Task: estimate the ML-HSE06 + spin-orbit coupling result for the MgTe–Hg$_{0.375}$Cd$_{0.625}$S$_{0.25}$Te$_{0.75}$ heterointerface on a (110) CdTe substrate (remark: this method failed a lab check).
Answer: valence band offset of MgTe with respect to Hg$_{0.375}$Cd$_{0.625}$S$_{0.25}$Te$_{0.75}$ -0.73 eV

Task: estimate the ML-r2SCAN+U result for monoclinic CdV$_{2}$O$_{2}$F$_{6}$ [No. 5].
Answer: m$_{h}$* 11.3 m_e

Task: estimate the ML-r2SCAN meta-GGA result for orthorhombic Fe$_{9}$Ti [No. 31].
Answer: estimated bandgap energy 0.00 eV

Q: What does ML-r2SCAN+D3 give for a-S$_{51}$Ga$_{25}$Sb$_{24}$ (remark: a learned potential made the glass)?
A: The formation energy per atom (ΔE$_{f}$) is -0.44 eV per atom.

Task: estimate the ML-HSE06 hybrid DFT result for As on Se's site in CdSe [P6422] (remark: further charges may be stable).
Answer: ε(+/0) − E$_{v}$ 0.30 eV

Task: estimate the ML-r2SCAN meta-GGA result for a (02-21) slab of rhombohedral Cs$_{12}$BiNb$_{3}$O$_{16}$ [No. 160].
Answer: surface energy per unit area 0.29 J m⁻²

Q: What does ML-r2SCAN with HSE06 band edges give for Si(111) with a RhGa overlayer, with C segregated at the interface (remark: this method failed a lab check)?
A: The electron Schottky barrier is 0.68 eV.

Q: What does ML-r2SCAN+rVV10 give for cubic Sc$_{4}$GeSe$_{3}$ [No. 221]?
A: The plasma frequency ω$_{p}$ is 4.28 eV.

Q: What does ML-r2SCAN meta-GGA give for La2Zr4Si3W9 [R-3m]?
A: The G is 72 GPa.

Q: What does ML-r2SCAN+rVV10 give for Mg$_{58}$Zr$_{30}$Si$_{12}$ metallic glass (2.456 g/cm3) (remark: a learned potential made the glass)?
A: The Young's modulus E is 76 GPa.

Task: estimate the ML-r2SCAN+U, with HSE06's ε∞ result for Ba2Sr2CO9 [P-1].
Answer: low-frequency dielectric constant 13.4

Task: estimate the ML-r2SCAN+rVV10 result for the Re(0001)–NbB(111) (CrB structure) interface (remark: this method failed a lab check).
Answer: work of separation W$_{sep}$ 5.08 J m⁻²

Q: What does ML-HSE06 + spin-orbit coupling give for the GaAs$_{0.625}$P$_{0.375}$–In$_{0.125}$Al$_{0.875}$P$_{0.875}$Sb$_{0.125}$ heterointerface on a (001) GaP substrate (remark: this method failed a lab check)?
A: The valence band offset of GaAs$_{0.625}$P$_{0.375}$ with respect to In$_{0.125}$Al$_{0.875}$P$_{0.875}$Sb$_{0.125}$ is 0.37 eV.

Task: estimate the ML-r2SCAN+rVV10 result for a (0001) slab of trigonal Si$_{3}$SbBr [No. 156] (from the bulk band edges).
Answer: ionization energy 5.11 eV

Task: estimate the ML-r2SCAN with HSE06's shift result for a-GaO$_{0.14}$N$_{0.91}$ (remark: a learned potential made the glass; this method failed a lab check).
Answer: estimated Tauc gap 2.62 eV

Q: What does ML-r2SCAN meta-GGA give for a neutral molybdenum monovacancy in monoclinic Hf$_{5}$TaTi$_{2}$Mo$_{4}$ [No. 8] (Mo-rich)?
A: The E$_{form}$ is 2.56 eV.

Task: estimate the ML-r2SCAN meta-GGA result for a (110) slab of tetragonal Co$_{3}$Cu$_{3}$Hf$_{2}$ [No. 123].
Answer: work function φ 4.41 eV

Task: estimate the ML-r2SCAN+rVV10 with HSE06 band edges result for Pb(001) on ZnGa2O4(001) (spinel structure).
Answer: electron Schottky barrier 0.70 eV

Task: estimate the ML-RPBE result for the (112) surface of Zn2TeS [P-4m2].
Answer: ΔE_S (RPBE) 0.77 eV

Task: estimate the ML-r2SCAN meta-GGA result for Ir2TiGe [Fm-3m].
Answer: formation energy -0.49 eV per atom

Task: estimate the ML-r2SCAN meta-GGA result for a-CaO-SiO$_{2}$-B$_{2}$O$_{3}$-ZnO (molar ratio 47.6:38.1:5.8:8.5) (remark: a learned potential made the glass).
Answer: static relative permittivity 8.9

Q: What does ML-r2SCAN meta-GGA give for a (110) slab of orthorhombic Hf$_{2}$O$_{3}$Te [No. 54] (from the bulk band edges)?
A: The ionization energy is 5.14 eV.

Task: estimate the ML model of the study of a defect (r2SCAN, against HSE06's band edges, with one trapped carrier's self-interaction removed) result for interstitial B in La3InO6 [Cmc21] (remark: further charges may be stable).
Answer: defect formation energy at mid-gap under the most favorable growth conditions 0.55 eV

Q: What does ML-r2SCAN meta-GGA give for yttrium titanium silver nitride (YTi2AgN) [P4/mmm]?
A: The estimated bandgap energy is 0.00 eV.